Estimated by a model fitted to DFT

Calculations on B-terminated HfB2(0001) with a Ni(001) overlayer with ML-estimated r2SCAN+rVV10 (remark: this method has passed no lab check, and failed one on pairs that react) yield a work of separation of 5.43 J/m².
With ML-estimated r2SCAN+rVV10, we obtain for AlB2-type YSi2(10-10) on PrPt2(110) a work of separation of 3.19 J/m².
With ML-estimated r2SCAN+rVV10, we obtain for BaAg5(10-10) on PdCoO2(01-12) a work of separation of 1.81 J/m².
With ML-estimated r2SCAN+rVV10, we obtain for V(110) on Nb3Au(111) a work of separation of 4.34 J/m².
Calculations on Fd-3m SrPd2(100) on I4/mcm TiSb2(101) with ML-estimated r2SCAN+rVV10 yield a work of separation of 2.22 J/m².
Calculations on CaZnF4(112) on hexagonal CdS(11-20) with ML-estimated r2SCAN+rVV10 yield a work of separation of 0.7 J/m².
With ML-estimated r2SCAN+rVV10, we obtain for Ti3InN(111) on ε-GaSe(0001) (remark: this method failed a lab check: work of separation) a work of separation of 1.07 J/m².
With ML-estimated r2SCAN+rVV10, we obtain for CrB(111) on trigonal SiO2(01-11) (remark: this method failed a lab check: work of separation) a work of separation of 1.5 J/m².
Calculations on P63/mmc Ti2GaN(0001) on I4/mmm Y2BiO2(103) with ML-estimated r2SCAN+rVV10 yield a work of separation of 2.69 J/m².
Calculations on I4/mmm ZrH2(112) on P63mc GaN(10-10) with ML-estimated r2SCAN+rVV10 (remark: this method failed a lab check: work of separation) yield a work of separation of 3.02 J/m².
With ML-estimated r2SCAN+rVV10, we obtain for KInTe2(100) on Ge4As2Te7(0001) a work of separation of 0.24 J/m².
Calculations on MoP(10-10) on YVO4(110) with ML-estimated r2SCAN+rVV10 (remark: this method failed a lab check: work of separation) yield a work of separation of 0.67 J/m².
Calculations on HgPo(100) on CsF(100) with ML-estimated r2SCAN+rVV10 (remark: this method failed a lab check: work of separation) yield a work of separation of 0.34 J/m².
Calculations on NiSb2(010) on MgTe(11-20) with ML-estimated r2SCAN+rVV10 (remark: this method failed a lab check: work of separation) yield a work of separation of 0.42 J/m².
Calculations on Pnma PtSi(101) on P63/mmc BaAgSb(0001) with ML-estimated r2SCAN+rVV10 (remark: this method failed a lab check: work of separation) yield a work of separation of 0.9 J/m².
Calculations on bcc W(100) on NdSF(001) with ML-estimated r2SCAN+rVV10 (remark: this method failed a lab check: work of separation) yield a work of separation of 2.24 J/m².
Calculations on P-6m2 MoP(10-10) on Pm-3m TiRe(111) with ML-estimated r2SCAN+rVV10 yield a work of separation of 4.49 J/m².
Calculations on Ti5Te4(110) on PdGe(011) with ML-estimated r2SCAN+rVV10 yield a work of separation of 0.97 J/m².
With ML-estimated r2SCAN+rVV10, we obtain for TeO2(101) with a CuPd(110) overlayer (remark: this method failed a lab check: a work of adhesion's change between two substrates) a work of separation of 0.96 J/m².
With ML-estimated r2SCAN+rVV10, we obtain for CuSe2(101) on PdSi(101) a work of separation of 1.23 J/m².
With ML-estimated r2SCAN+rVV10, we obtain for P63/mcm Zr5Si3(10-10) on R3m BaTiO3(11-20) (remark: this method failed a lab check: work of separation) a work of separation of 2.42 J/m².
Calculations on hexagonal Co(10-10) on MgIn2S4(100) with ML-estimated r2SCAN+rVV10 (remark: this method failed a lab check: work of separation) yield a work of separation of 1.67 J/m².
With ML-estimated r2SCAN+rVV10, we obtain for SrZnF4(112) on Ba2PCl(0001) a work of separation of 0.6 J/m².
Calculations on NiSi2(110) on TiTc(110) with ML-estimated r2SCAN+rVV10 yield a work of separation of 4.21 J/m².
With ML-estimated r2SCAN+rVV10, we obtain for N-terminated Ti3AlN(111) with an Ir(111) overlayer (remark: this method has passed no lab check, and failed one on pairs that react) a work of separation of 4.33 J/m².
With ML-estimated r2SCAN+rVV10, we obtain for P21/c MoO2(10-1) on I4/mmm In(101) a work of separation of 0.84 J/m².
Calculations on P-3m1 La2O3(01-11) on P-6m2 InSe(0001) with ML-estimated r2SCAN+rVV10 yield a work of separation of 0.38 J/m².
Calculations on Ni3N(0001) on InSe(0001) (P-6m2) with ML-estimated r2SCAN+rVV10 (remark: this method failed a lab check: work of separation) yield a work of separation of 1.23 J/m².
Calculations on P4/mmm BaNb4O6(001) on P-4m2 AlGaAs2(100) [zincblende (110)] with ML-estimated r2SCAN+rVV10 (remark: this method failed a lab check: work of separation) yield a work of separation of 0.7 J/m².
Calculations on SrNbO3(100) on Nb2Se3(10-1) with ML-estimated r2SCAN+rVV10 yield a work of separation of 1.33 J/m².
Calculations on YGe3(001) on YP(100) with ML-estimated r2SCAN+rVV10 yield a work of separation of 1.03 J/m².
Calculations on Fm-3m Al(111) on Cmcm HfGe2(010) with ML-estimated r2SCAN+rVV10 yield a work of separation of 2.17 J/m².